# Machine-learning estimates for materials that may not exist (not first-principles results)

| compound | symmetry | case | theory | remark | result |
|---|---|---|---|---|---|
| YLuO$_3$/KTaO$_3$, coherently strained to (001)-oriented KNbO$_3$ | - | - | an ML model of a dielectric-dependent hybrid with spin–orbit coupling | this method failed a lab check | CBM of the second layer relative to the first layer -2.98 eV |
| Cu(001)/calcite-type MgCO$_3$(10$\bar{1}$4) interface | - | - | ML-r²SCAN+rVV10 | this method failed a lab check | work of interfacial separation per unit area 0.53 J/m2 |
| SrGd3Tb4N8 | P4mm | neutral N vacancy, N-rich | ML-r²SCAN | - | E$_{form}$ 0.13 eV |
| Ag$_3$PS$_4$ | Pmn2$_1$ | bromine dopant on a sulfur site | ML-r²SCAN with HSE06 band edges | further charges may be stable | (0/-) thermodynamic transition level above the valence band edge 1.30 eV |
| Sc2Ag2Au | Cmmm | - | ML-r²SCAN | - | plasma frequency 4.41 eV |
| RbC$_9$ | P6$_3$/mmc | (11$\bar{2}$0) surface plane | ML-r²SCAN+rVV10 | - | specific surface energy 1.53 J/m2 |
| MnNbGaSi$_4$Ir$_5$ | P4/mmm | - | ML-r²SCAN | - | plasma frequency 3.69 eV |
| Mg$_2$CuGe | P2$_1$/m | - | ML-r²SCAN | - | ΔH$_f$ -0.15 eV atom⁻¹ |
| amorphous tin indium titanium boron oxide (In/(Sn+In+Ti+B) = 0.23, Ti/(Sn+In+Ti+B) = 0.15, B/(Sn+In+Ti+B) = 0.03) | - | - | ML-r²SCAN+rVV10 | a learned potential made the glass | formation energy per atom (E$_{form}$) -2.01 eV atom⁻¹ |
| K$_3$Y$_3$PaS$_8$ | R$\bar{3}$m | (01$\bar{1}$5) surface plane | ML-r²SCAN+rVV10 | - | valence band maximum below the vacuum level 2.99 eV |
| MoO$_3$ | Pnma | nitrogen dopant on an oxygen site | ML-HSE06 | further charges may be stable | (0/-) thermodynamic transition level above the valence band edge 2.07 eV |
| Mn$_2$SnGe | P1 | ($\bar{1}$22) surface plane | an ML model of the study of adsorption in HSE06 (starting from r²SCAN's structures) | - | HSE06 adsorption energy of H -0.36 eV |